Surrogate-model predictions

Crystal & Symmetry & Case & Method & Remark & Result \\
\hline
cuprite Cu2O & - & Be_i defect directly beside interstitial Ni & ML-estimated HSE06 & shallow levels aren't counted & thermodynamic charge transition level (+1/0) from the valence band 1.37 eV \\
LiTaO3 & R3c & Ag migration by the interstitial mechanism, rhombohedral, charge 0 & ML-estimated r2SCAN & - & long-range migration barrier 1.2 eV \\
β-Si3N4 & P63/m & C atom at an interstitial site beside a C_Si substitution & ML-estimated HSE06 & shallow levels aren't counted & transition level above valence band (+2/+1) 1.4 eV \\
rutile SnO2 & P42/mnm & first-neighbour pair formed by substitutional Mg on the Sn site and Sr substituting for Sn & surrogate HSE06 & - & fixed-charge binding energy (q = 0) 1.97 eV \\
quartz-type GeO2 & - & Be_Ge substitution paired with an Y_Ge substitution & ML-HSE06 & - & binding energy (positive if they attract) (Be_Ge(-2) + Y_Ge(-1) → Be_Ge–Y_Ge(-3)) -1.1 eV \\
β-Ga2O3 & - & C_i carrying total charge +2 & ML-r2SCAN & - & rate-limiting migration barrier 1.36 eV \\
hexagonal La2O3 & P-3m1 & Al on La's site next to Sn on La's site & ML-predicted HSE06 & shallow levels aren't counted & position of the +1/-1 level above the VBM 3.62 eV \\
rhombohedral perovskite LaAlO3 & - & Br_O substitution next to Cl in place of one O atom & ML-estimated HSE06 & - & binding energy for Br_O(+3) + Cl_O(+1) → Br_O–Cl_O(+4) -0.07 eV \\